Output of a DFT surrogate (not simulated directly)

Task: estimate the ML-r2SCAN+rVV10 result for cubic Na₂O(111) on cubic La₂Zr₂O₇(110) (remark: this method failed a lab check).
Answer: work of separation 0.92 J/m^2